Q: What does ML-HSE06 give for Co2FeWO6 in P1?
A: The electronic part of the relative permittivity (ε$_{el}$) is 5.35.

Task: estimate the ML-r2SCAN result for TaCu$_{3}$Ca$_{2}$O$_{6}$ in C2/m, no. 12.
Answer: electronic part of the relative permittivity (ε$_{el}$) 4.88

Task: estimate the ML-r2SCAN+U and HSE06 result for NiCo$_{2}$RbF$_{7}$ in P$\bar{1}$, no. 2.
Answer: electronic part of the relative permittivity (ε$_{el}$) 2.27

Task: estimate the ML-HSE06 result for SrCaMnF6 in P312.
Answer: electronic part of the relative permittivity (ε$_{el}$) 2.02

Q: What does ML-HSEsol give for In$_{4}$GeS$_{8}$ in R3m, no. 160?
A: The electronic part of the relative permittivity (ε$_{el}$) is 6.47.

Task: estimate the ML-r2SCAN result for AlAsO4 in P21/c.
Answer: electronic part of the relative permittivity (ε$_{el}$) 3.46

Q: What does ML-PBEsol+U, on the structure from r2SCAN+U give for CuCoO2 in R-3m?
A: The electronic part of the relative permittivity (ε$_{el}$) is 10.7.

Q: What does ML-HSE06 give for SnCoMgSbF$_{11}$ in Cm, no. 8?
A: The electronic part of the relative permittivity (ε$_{el}$) is 2.35.

Task: estimate the ML-r2SCAN result for CsSiAsTe in P-43m.
Answer: ε$_{∞}$ (r2SCAN) 5.61

Q: What does ML-r2SCAN+U give for NiTeO$_{3}$ in P6$_{3}$, no. 173?
A: The electronic part of the relative permittivity (ε$_{el}$) is 4.45.

Q: What does ML-r2SCAN give for GaAl2P3 in Cc?
A: The electronic part of the relative permittivity (ε$_{el}$) is 8.1.

Q: What does ML-r2SCAN and r2SCAN+rVV10 give for CdAg$_{2}$Br$_{4}$ in R$\bar{3}$, no. 148?
A: The electronic part of the relative permittivity (ε$_{el}$) is 3.97.

Task: estimate the ML-HSE06 result for Ba(OH)Br·4H$_{2}$O in P$\bar{1}$, no. 2.
Answer: electronic part of the relative permittivity (ε$_{el}$) 2.52

Task: estimate the ML-r2SCAN result for BaMg$_{2}$P$_{2}$O$_{8}$ in P$\bar{3}$, no. 147.
Answer: ε$_{∞}$ (r2SCAN) 2.37

Task: estimate the ML-r2SCAN result for Ca8Sc4TiRh3O20 in C2/m.
Answer: electronic part of the relative permittivity (ε$_{el}$) 5.20

Task: estimate the ML-HSE06 result for LiVS$_{5}$W in Pnma, no. 62.
Answer: electronic part of the relative permittivity (ε$_{el}$) 8.5